compound & symmetry & system & theory & remark & result \\
\hline
orthorhombic Cr$_{5}$Rh$_{6}$Ge & Immm, orthorhombic & - & ML-DFT (r2SCAN) & - & shear modulus 102 GPa \\
CoAs3 & Im-3 & Ge on As's site & ML-r2SCAN with HSE06 band edges & further charges may be stable & transition level above valence band (0/-1) 0.00 eV \\
trigonal Ca$_{8}$CrS$_{7}$O$_{32}$ & P3$_{1}$21, trigonal & vacancy-mediated S self-diffusion, ion charge: 2, path: the easiest & ML-r2SCAN on a learned potential's paths & - & migration barrier 1.95 eV \\
hexagonal K$_{6}$HgSe$_{4}$ & P6$_{3}$mc, hexagonal & - & ML-r2SCAN and r2SCAN+rVV10 & - & electronic permittivity 3.92 \\
orthorhombic Er$_{3}$AsSeS & Imm2, orthorhombic & - & ML-r2SCAN+rVV10 & 4f levels left out & predicted band gap 0.00 eV \\
MgSiN$_{2}$(010) (β-NaFeO2 structure)/CuAu(101) interface & - & - & ML-r2SCAN+rVV10 & this method failed a lab check & work of separation 1.38 J/m² \\
Sr$_{2}$TiO$_{4}$(001) (K2NiF4 structure)/Al$_{3}$Sc(111) interface & - & - & ML-r2SCAN+rVV10 with HSE06 band edges & - & electron barrier -0.09 eV \\
KNaLiBiO4 & P2/c & - & ML-DFT (r2SCAN) & - & hole mass 5.3 m_e \\
tetragonal PaGa$_{3}$Pt$_{2}$Se$_{6}$O$_{4}$ & I4$_{1}$/amd, tetragonal & - & ML-DFT (r2SCAN) & - & predicted band gap 0.15 eV \\
β-Al$_{1.25}$In$_{0.25}$Ga$_{0.5}$O$_{3}$/β-Al$_{0.75}$In$_{0.5}$Ga$_{0.75}$O$_{3}$ interface grown on β-Al$_{1.25}$Ga$_{0.75}$O$_{3}$(001) & - & - & an ML model of a dielectric-dependent hybrid + SOC & this method failed a lab check & hole barrier from the first layer into the second -0.38 eV \\
crystalline Bi on a ZrO$_{2}$ substrate & - & - & ML-DFT (r2SCAN) & a learned potential made the glass; this method failed a lab check & effective work function 4.34 eV \\
cubic Cs$_{2}$AcTcH$_{12}$ & P2$_{1}$3, cubic & - & ML-DFT (r2SCAN) & - & predicted band gap 3.87 eV \\
monoclinic RbOCl$_{2}$ & C2, monoclinic & - & ML-r2SCAN+rVV10 & - & energy of formation -1.13 eV/atom \\
Hf5Ga3C & P63/mcm & neutral Ga vacancy, Ga-rich & ML-DFT (r2SCAN) & - & defect formation energy 2.93 eV \\
amorphous Zn$_{0.65}$Ge$_{0.18}$W$_{0.12}$Si$_{0.05}$O$_{1.47}$ & - & - & ML-r2SCAN with HSE06's shift & a learned potential made the glass; this method failed a lab check & predicted Tauc gap 3.69 eV \\
rhombohedral MgGeF$_{6}$ (magnesium hexafluorogermanate) & R$\bar{3}$, rhombohedral & (01$\bar{1}$2) face, from the bulk band edges & ML-DFT (r2SCAN) & - & ionization energy 11.21 eV \\